Surrogate-model predictions

According to ML-estimated HSE06, the Cu$_{\mathrm{i}}$-Li$_{\mathrm{i}}$ complex in monoclinic HfO$_{2}$ (space group P2$_{1}$/c, #14) has a binding energy (positive if they attract) (Cu_i(-1) + Li_i(+1) → Cu_i–Li_i(0)) of 0.67 eV.
At the estimated HSE06 level, the C$_{\mathrm{Sr}}$-Cl$_{\mathrm{i}}$ complex in tetragonal TiSrO$_{3}$ (space group I4/mcm, #140) shows a binding energy (positive if they attract) (between neutral defects) of 1.25 eV.
At the ML-estimated HSE06 level, Ca on Ga's site next to Mg on Zn's site in InGaZnO4 (space group P2/m) (an ordered alloy) shows a binding energy (positive if they attract) (Ca_Ga(0) + Mg_Zn(0) → Ca_Ga–Mg_Zn(0)) of 0 eV.
At the surrogate HSE06 level, the B$_{\mathrm{Si}}$-Cl$_{\mathrm{Si}}$ complex in 4H-SiC (space group P6$_{3}$mc, #186) shows a binding energy (positive if they attract) (B_Si(-1) + Cl_Si(0) → B_Si–Cl_Si(-1)) of 0.47 eV.
According to ML-HSE06, the F$_{\mathrm{Te}}$-Cu$_{\mathrm{i}}$ complex in zincblende CdTe has a binding energy (positive if they attract) (Fermi level at the valence band's top) of -0.12 eV.
At the surrogate HSE06 level, the As$_{\mathrm{Ge}}$-Na$_{\mathrm{i}}$ complex in rutile GeO$_{2}$ (space group P4$_{2}$/mnm, #136) shows a binding energy (positive if they attract) (As_Ge(+1) + Na_i(+1) → As_Ge–Na_i(+2)) of -0.3 eV.
According to estimated HSE06, the Lu$_{\mathrm{Ga}}$-C$_{\mathrm{i}}$ complex in β-Ga$_{2}$O$_{3}$ has a binding energy (positive if they attract) (between neutral defects) of 0.29 eV.
At the ML-predicted HSE06 level, Na on La's site next to Ni on La's site in hexagonal La2O3 (space group P-3m1) shows a binding energy (positive if they attract) (Na_La(0) + Ni_La(-1) → Na_La–Ni_La(-1)) of 0.72 eV.
According to surrogate HSE06, the Pt$_{\mathrm{Si}}$-Si$_{\mathrm{i}}$ complex in diamond cubic Si (space group Fd$\bar{3}$m, #227) has a binding energy (positive if they attract) (Pt_Si(0) + Si_i(0) → Pt_Si–Si_i(0)) of 2.51 eV.
According to ML-HSE06, the Mg$_{\mathrm{Hf}}$-Sb$_{\mathrm{Si}}$ complex in HfSiO$_{4}$ (space group I4$_{1}$/amd, #141) has a binding energy (positive if they attract) (Mg_Hf(-2) + Sb_Si(-1) → Mg_Hf–Sb_Si(-3)) of -0.22 eV.
At the estimated HSE06 level, the Ba$_{\mathrm{Al}}$-Vac$_{\mathrm{Al}}$ complex in α-Al$_{2}$O$_{3}$ (space group R$\bar{3}$c, #167) shows a binding energy (positive if they attract) (between neutral defects) of 3.03 eV.
At the ML-predicted HSE06 level, the Al$_{\mathrm{Ge}}$-In$_{\mathrm{Ge}}$ complex in diamond-cubic Ge shows a binding energy (positive if they attract) (Al_Ge(-1) + In_Ge(-1) + 2 h⁺ → Al_Ge–In_Ge(0)) of -0.12 eV.
At the ML-HSE06 level, Sb on Zn's site next to interstitial Ni in wurtzite ZnO (space group P63mc) shows a binding energy (positive if they attract) (Sb_Zn(+1) + Ni_i(0) → Sb_Zn–Ni_i(+1)) of 0.25 eV.
At the surrogate HSE06 level, Cl on N's site next to interstitial N in wurtzite AlN (space group P63mc) shows a binding energy (positive if they attract) (Cl_N(+1) + N_i(-3) → Cl_N–N_i(-2)) of 3.02 eV.
At the ML-estimated HSE06 level, the Sc$_{\mathrm{Mg}}$-H$_{\mathrm{i}}$ complex in rocksalt MgO shows a binding energy (positive if they attract) (Fermi level at the valence band's top) of -0.45 eV.
At the surrogate HSE06 level, the Hf$_{\mathrm{Ga}}$-Sn$_{\mathrm{Ga}}$ complex in zincblende GaAs (space group F$\bar{4}$3m, #216) shows a binding energy (positive if they attract) (Fermi level at the valence band's top) of -0.28 eV.